Machine-learning estimates, not calculations

When the NbTe₄(100) [P4/mcc]/Ti₅Si₄(101) [P4₁2₁2] interface is calculated with ML-r2SCAN+rVV10, the work of separation is 1.8 J/m².